Machine-learning estimates for materials that may not exist (not first-principles results):

| formula | space group | theory | second-order elastic constant C66 [GPa] |
|---|---|---|---|
| Sc2MgZn | P4/mmm | ML-r²SCAN | 49.7 |